The numbers that follow are not calculations or measurements: all are machine-learned estimates of what the specified method would give. Some random noise has been added.

Our surrogate r2SCAN estimate of the interfacial work of separation for the Ba(110)/Ni2Si(210) (Co2Si structure) interface with Cl at an areal density of 5.6 nm^-2 (remark: not checked against measurements) is 1.77 J/m2.
Note on the Pb(111)/B-ended ZrB2(0001) (aluminium diboride structure) junction incorporating S impurities at 2.6e14 cm⁻² (remark: this method has passed no lab check, and failed one on pairs that react): relaxed separation work (lower of the values for leaving the impurity on the film or on the substrate) with surrogate r2SCAN+rVV10 is 1.8 J/m².
The value we adopt for the surrogate r2SCAN relaxed work of separation of Bi(0001) deposited over H at a dose of 9.6e14 cm^-2 on TiSi(210) (FeB structure) (remark: not checked against measurements) is 0.21 J/m2.
Within surrogate r2SCAN, the relaxed film-substrate work of separation for Co(0001) on Al-ended Ti2AlN(0001) (211 MAX structure) with 8.7 atoms of F per square nanometre between them (remark: not checked against measurements) comes to about 3.0 J/m2.
For the interface between Pd(001) and Li3PO4(010) (lithiophosphate structure) containing Mn at a dose of 1.1e15 cm^-2 (remark: not checked against measurements), the relaxed work of separation expected from surrogate r2SCAN is 0.93 J/m2.
Result for a layer of Sb(0001) on a substrate of fluorite-type SrF2(111) with C at a dose of 1.1e15 cm^-2 sandwiched between them (remark: this method failed a lab check: a work of adhesion's change between two substrates), surrogate r2SCAN+rVV10 level, relaxed separation work: 0.2 J/m².
Surrogate r2SCAN+rVV10 predicts the film-substrate work of separation (including relaxation, with the impurity remaining on the surface where it is more stable) for the In(101)/ScPO4(100) (zircon structure) interface with Cl at an areal density of 5.3 nm^-2 (remark: this method failed a lab check: a work of adhesion's change between two substrates) to be 0.5 J/m2.
The surrogate r2SCAN prediction for the work of adhesion (energy per area to part the interface into relaxed surfaces, leaving the impurity where the energy is lower) of the Ag(111)/tetragonal zirconia-type HfO2(101) interface after the addition of C at 11.1 atoms per nm² (remark: not checked against measurements) is 0.04 J/m2.
Within surrogate r2SCAN, the separation energy per unit area (after relaxation, impurity kept on the side that minimizes the energy) for the interface between Ru(0001) and Si-ended La2SiO5(010) (X1 oxyorthosilicate structure) containing O at a dose of 1.3e15 cm^-2 (remark: not checked against measurements) comes to 0.44 J/m2.
Within the surrogate r2SCAN+rVV10 approximation, the film-substrate work of separation (including relaxation, with the impurity remaining on the surface where it is more stable) for an overlayer of Au(111) on BeO(11-20) (wurtzite structure) with 1/4 ML of S at the buried interface (remark: this method failed a lab check: a work of adhesion's change between two substrates) takes the value 0.3 J/m².
Question: For Nb-ended Nb2AlC(0001) (211 MAX structure) covered first with 2.7e14 O atoms per square centimetre and then with In(101) (remark: this method has passed no lab check, and failed one on pairs that react), what is the relaxed film-substrate work of separation in surrogate r2SCAN+rVV10? Answer: 2.5 J/m2.
The surrogate r2SCAN value of the work of separation (relaxed, with the impurity staying on whichever surface gives the lower energy) for the Co(0001)/corundum-type In2O3(11-20) stack with O at a dose of 2.9e14 cm^-2 between the layers (remark: not checked against measurements) is about 1.49 J/m².
Q: What is the surrogate r2SCAN interfacial work of separation for the Rh(001)/rutile-type TiO2(110) stack with 6.5 B atoms per square nanometre between the layers (remark: not checked against measurements)? A: 1.0 J/m2.
Density functional theory with surrogate r2SCAN puts the relaxed work of adhesion for Os(0001) on Pd2Si(11-21) (Fe2P structure) with an amount of N equivalent to 0.88 ML trapped beneath the film (remark: not checked against measurements) at about 1.94 J/m².
The entry for Au(111) in contact with rock salt-type TiN(110) across an interface containing 7.3 atoms of C per square nanometre (remark: this method has passed no lab check, and failed one on pairs that react) records the surrogate r2SCAN+rVV10 impurity-modified work of separation as 1.36 J/m2.
